This document contains no calculations or measurements, only machine-learned estimates of what each named method would give. Some random noise has been added.

The estimated r²SCAN interface segregation energy (lowest-energy interface site minus semiconductor bulk site) for the Au_i defect located at the Si(110)/PdSn₃ (relaxed from COD 1536193) boundary (remark: an idealized interface) is -2.4 eV.
Estimated r²SCAN interfacial segregation energy for the B-on-Ge substitution at the interface between Mo₃Si and Ge(111) (remark: an idealized interface): -0.62 eV.
The predicted minimum segregation energy (interface minus semiconductor interior, at the most favourable site) for interstitial Ta at the plane of contact between LaZn (relaxed from COD 9008827) and SiGe(110) (remark: an idealized interface), using estimated r²SCAN, is about -2.7 eV.
The best-site segregation energy (interface minus semiconductor interior) that estimated r²SCAN assigns to NiZn on Si(001) with interstitial Sc at the interface (remark: an idealized interface) is -2.9 eV.
Entry for a single Zr interstitial at the Si(001) face beneath a layer of PtSn₂ (remark: an idealized interface): estimated r²SCAN dopant segregation energy (positive if the dopant prefers the semiconductor interior to every interface site) = about -2.3 eV.
Result for a single Zn atom replacing Si at the buried interface of a-Lu₀.₈Ti₀.₂O₁.₆-covered Si(001) (remark: an idealized interface; a learned potential made the glass), estimated r²SCAN level, minimum segregation energy (interface minus semiconductor interior, at the most favourable site): about 0.2 eV.
The estimated r²SCAN interfacial segregation energy (energy at the preferred interface site, taking the semiconductor interior as zero) for the Ga-on-Si substitution at the buried interface of WP₂-covered Si(111) (remark: an idealized interface) is -1.03 eV.
Result for one B atom in place of a host Ge atom at the interface that Ge(001) forms with La₅Si₃ (remark: an idealized interface), estimated r²SCAN level, segregation energy (energy change on moving the dopant from inside the semiconductor to its most stable interface site): -0.6 eV.
With exchange and correlation described by estimated r²SCAN, the segregation energy for As occupying one Si site at the interface of Mo₂C on Si(110) (remark: an idealized interface) is -0.8 eV.
With exchange and correlation described by estimated r²SCAN, the interface segregation energy for an interstitial Na atom located at the SiGe(110)/Nb₃Au₂ boundary (remark: an idealized interface) is -1.2 eV.
Estimated r²SCAN predicts the energy of segregation (dopant at the optimal interface site minus dopant in the semiconductor) for the Sn-on-Si substitution at the interface of Si(111) with an overlayer of Ir₂Si (remark: an idealized interface) to be about -0.53 eV.
